Estimated by a model fitted to DFT

We ran surrogate r2SCAN+rVV10 on WN (0001) [P-6m2] on top of KAlF4 (102) [P4/mbm] (remark: this method failed a lab check: work of separation) and found that its work of separation W_sep is 0.57 J/m^2.

We ran surrogate r2SCAN+rVV10 on LaSn3 (111) [Pm-3m] on top of HfGeO4 (001) [I41/a] (remark: this method failed a lab check: work of separation) and found that its work of separation W_sep is 0.66 J/m^2.

We ran surrogate r2SCAN+rVV10 on B13C2 (01-12) [R-3m] on top of Al4C3 (0001) [R-3m] (remark: this method failed a lab check: work of separation) and found that its work of separation W_sep is 2.16 J/m^2.

We ran surrogate r2SCAN+rVV10 on Pnma TiB(001) on P-4m2 CdZnTe2(112) [zincblende (110)] (remark: this method failed a lab check: work of separation) and found that its work of separation W_sep is 2.03 J/m^2.

We ran surrogate r2SCAN+rVV10 on WP2 (010) [Cmc21] on top of CaI2 (0001) [P-3m1] (remark: this method failed a lab check: work of separation) and found that its work of separation W_sep is 0.19 J/m^2.

When TaAs2 (20-1) [C2/m] on top of Hf3AlN (010) [Cmcm] is calculated with surrogate r2SCAN+rVV10, the work of separation W_sep is 3.78 J/m^2.

We ran surrogate r2SCAN+rVV10 on LaMg2 (110) [Fd-3m] on top of TiC (100) [Fm-3m] and found that its work of separation W_sep is 2.15 J/m^2.

When Sn(100) on Bi2O3(010) (bismite structure) is calculated with surrogate r2SCAN+rVV10 (remark: this method failed a lab check: a work of adhesion's change between two substrates), the work of separation W_sep is 0.57 J/m^2.

When Fd-3m NdPt2(100) on Pm-3m LaMg(110) is calculated with surrogate r2SCAN+rVV10, the work of separation W_sep is 2.71 J/m^2.

We ran surrogate r2SCAN+rVV10 on I4/mcm Pt3Ge(211) on Immm RbO(011) (remark: this method failed a lab check: work of separation) and found that its work of separation W_sep is 0.7 J/m^2.

When TiAl3 (001) [I4/mmm] on top of YRh2 (111) [Fd-3m] is calculated with surrogate r2SCAN+rVV10, the work of separation W_sep is 3.51 J/m^2.

We ran surrogate r2SCAN+rVV10 on VN (100) [Fm-3m] on top of TiPtSn (100) [F-43m] (remark: this method failed a lab check: work of separation) and found that its work of separation W_sep is 1.41 J/m^2.

We ran surrogate r2SCAN+rVV10 on Ca (001) deposited on NaCl (110) (remark: this method failed a lab check: a work of adhesion's change between two substrates) and found that its work of separation W_sep is 0.51 J/m^2.

When Bi (0001) [R-3m] on top of GaS (0001) [P63/mmc] is calculated with surrogate r2SCAN+rVV10 (remark: this method failed a lab check: work of separation), the work of separation W_sep is 0.24 J/m^2.

When PtIn2 (111) [Fm-3m] on top of Ir (110) [Fm-3m] is calculated with surrogate r2SCAN+rVV10, the work of separation W_sep is 3.53 J/m^2.

We ran surrogate r2SCAN+rVV10 on Lu (10-11) [P63/mmc] on top of Ni3Sn4 (100) [C2/m] and found that its work of separation W_sep is 3.57 J/m^2.